| Crystal | Space group | Method | Cohesive energy with spin-orbit coupling [eV/atom] |
|---|---|---|---|
| triclinic Sr$_{13}$Ni$_{2}$ | P-1 | ML-r2SCAN | 2.17 |
| GaTa4Bi8 | F-43m | ML-r2SCAN+rVV10 | 3.74 |
| tetragonal NiPd$_{3}$ | P4/mmm | ML-r2SCAN | 4.26 |
| rhombohedral Pb$_{4}$SnS$_{5}$ | R-3m | ML-r2SCAN | 3.04 |
| orthorhombic CaSc$_{3}$Al$_{12}$Ga$_{3}$Si | Cmcm | ML-r2SCAN | 3.87 |
| Ac3Ga5HfO14 | P321 | ML-r2SCAN | 5.92 |
| hexagonal CsCa(CO$_{3}$)F | P-6m2 | ML-r2SCAN | 5.43 |
| orthorhombic Fe$_{6}$Pd | Pmmm | ML-r2SCAN | 4.56 |
| Mg2AgGa9 | P42/mcm | ML-r2SCAN | 2.57 |
| LaZrPt | P4/nmm | ML-r2SCAN | 5.78 |
| hexagonal Zr$_{3}$Pb$_{2}$B$_{4}$ | P-6m2 | ML-r2SCAN | 5.83 |
| rhombohedral Sn$_{4}$Pr$_{2}$Te$_{7}$ | R-3m | ML-r2SCAN+rVV10 | 3.60 |
| hexagonal LaPd$_{3}$Al$_{2}$ | P6/mmm | ML-r2SCAN | 4.85 |
| monoclinic BaLaMnSe$_{4}$ | P2$_{1}$/m | ML-r2SCAN+rVV10 | 4.65 |
| Ca2PtSi | R3m | ML-r2SCAN+rVV10 | 4.48 |
| Ta6AuGa | Pm-3 | ML-r2SCAN | 6.55 |